Approximate values from a learned model for real and hypothetical materials

With ML-r2SCAN with HSE06's shift, we obtain for P0.72B0.16Al0.12OxNy glass (N/(N+O) = 0.6) (remark: a learned potential made the glass; this method failed a lab check) an estimated Tauc gap of 4.99 eV.